Surrogate-model predictions

Within ML-estimated r2SCAN+rVV10, the Ti2N(110) [P42/mnm]/BaSe3(100) [P-421m] interface (remark: this method failed a lab check: work of separation) is found to have a work of separation of 4.38 J/m². Within ML-estimated r2SCAN+rVV10, P4/mmm TiAl(110) on I41/amd Mo2N(100) is found to have a work of separation of 4.28 J/m².